# Machine-learning estimates for possibly hypothetical materials (not first-principles results)

CsAuF4 [#140]
functional: ML-HSE06
electronic permittivity: 2.2

AgNiF3(1 3 0) slab [#63], from the bulk band edges
functional: ML-r2SCAN+U
ionization potential: 6.2 eV

InP(100) [F-43m] with a V(110) [Im-3m] overlayer
functional: ML-r2SCAN+rVV10
remark: this method failed a lab check
work of separation: 3.6 J/m²

a-Si19Ti9Zr5.3O66.7
functional: ML-r2SCAN with HSE06's shift
remark: a learned potential made the glass; this method failed a lab check
estimated Tauc gap: 4.7 eV

AlRe3O12(01-15) slab [#146]
functional: ML-r2SCAN
ionization potential: 8.6 eV

a-SiO2/(V,Te)O_x/a-HfO2 (V:Te = 75:25 in the interlayer)
functional: ML-r2SCAN
remark: a learned potential made the glass; this method failed a lab check; the HfO2 is largely crystalline
threshold shift: -0.47 V

InGeSiAs [#24], vacant As site (Va_{As})
functional: ML-r2SCAN with HSE06 band edges
remark: further charges may be stable
transition level above valence band (+1/0): 0.3 eV

YBiCoS5 [P1], As on S's site
functional: ML-HSE06
remark: further charges may be stable
transition level above valence band (+1/0): 0.5 eV